Estimated by a model fitted to DFT

{"formula": "PtSi (101) (Pnma)/SrZn2P2 (0001) (P-3m1)", "xc": "ML-estimated r²SCAN+rVV10", "remark": "this method failed a lab check: work of separation", "ideal work of separation [J/m²]": 1.4}